Estimates from a network trained on simulations for materials that may not exist (not first-principles results).

Crystal	Symmetry	Case	Functional	Electron work function [eV]
DyV	Cmcm	(010) surface	ML-r2SCAN	3.0
BaRe2P2	I4/mmm	(110) surface	ML-r2SCAN	3.4
ordered Ni7Ge0.5Si0.5	P4/mmm	(111) surface plane	ML-PBEsol	4.9
Zr6SnSb2	P-62m	(0001) surface plane	ML-r2SCAN	3.4
Co4InGe3	R3	(0001) surface	ML-r2SCAN	4.5
Zr6C	P-3m1	(01-12) surface plane	ML-r2SCAN	3.5
NiAsS	Pnma	(013) surface	ML-PBEsol	5.1
Cu2La	C2/c	(112) surface plane	ML-r2SCAN	3.0